| formula | symmetry | method | smallest principal plasma frequency [eV] |
|---|---|---|---|
| MnCr₃Ta₄ | P4/mmm | ML-DFT (r2SCAN) | 4.37 |
| Rh₆Al₆Y₁₀Ca₅ | I4/mcm | ML-DFT (r2SCAN) | 1.44 |
| Al7Co | I4/mmm | ML-DFT (r2SCAN) | 5.12 |
| Ni2Cu3Zn | C2/m | ML-DFT (r2SCAN) | 4.93 |
| CuRu₂Mg₃ | P4/mmm | ML-DFT (r2SCAN) | 3.80 |
| In₆Rh₄Ca | P6̄m2 | ML-DFT (r2SCAN) | 3.09 |
| Ta₃Ag₃As₈ | P3m1 | ML-DFT (r2SCAN) | 1.63 |
| Li₂Pd₂YAl | P4mm | ML-DFT (r2SCAN) | 3.92 |
| Mg₁₂Rh₆Ba | R3̄m | ML-DFT (r2SCAN) | 3.11 |
| Mg3Cu8Bi | Cmm2 | ML-DFT (r2SCAN) | 3.94 |
| Cu₄Gd₃Se₄O₂ | I4/mmm | ML-DFT (r2SCAN) | 0.64 |
| Ti2Ta4Ge3C3 | C2/c | ML-DFT (r2SCAN) | 3.72 |
| Sr₂Mg₂Ga₂SiSn₂Ge | Cmmm | ML-DFT (r2SCAN) | 2.00 |
| In₅Zn₂Hf₄ | P2/m | ML-DFT (r2SCAN) | 1.99 |
| Mg2Mn3Ga | R-3m | ML-DFT (r2SCAN) | 2.39 |
| TmTi15Al6CoC11 | R-3m | ML-DFT (r2SCAN) | 1.11 |
| CuHoGe | P6₃/mmc | ML-DFT (r2SCAN) | 1.86 |
| Au₂Ga₃Zn₆Sr₃ | Fmmm | ML-DFT (r2SCAN) | 4.00 |
| GaZn₄Ni₃ | Pmma | ML-DFT (r2SCAN) | 4.47 |
| Pd₄GaSr₂Sb₃ | P4̄m2 | ML-DFT (r2SCAN) | 3.63 |
| Ga₂AgSc₂ | P4/mbm | ML-DFT (r2SCAN) | 3.32 |
| Ni₇Cr₂Tb₃ | I4mm | ML-DFT (r2SCAN) | 1.42 |
| Au₂Ag₂ZrMg₂Ti | P4̄m2 | ML-DFT (r2SCAN) | 3.48 |
| ScCu5Au6 | Cmmm | ML-DFT (r2SCAN) | 5.19 |
| Ga₄SnNi₂Cr₄ | C2/m | ML-DFT (r2SCAN) | 1.30 |
| Sr2PdSi8 | P4/mmm | ML-DFT (r2SCAN) | 2.57 |
| Zn₃Au₄Sr₂Si | P4̄m2 | ML-DFT (r2SCAN) | 2.79 |
| Zn₃FeZr₄ | P4/mmm | ML-DFT (r2SCAN) | 1.78 |
| Ni₅FeZn₂ | Cmmm | ML-DFT (r2SCAN) | 4.00 |
| PdLuB₄ | Pbam | ML-DFT (r2SCAN) | 2.57 |
| BiTiSb | Fmmm | ML-DFT (r2SCAN) | 1.66 |
| Nb₈Fe₄Co₂Sn₃B₄Ir₃ | P4/nmm | ML-DFT (r2SCAN) | 1.18 |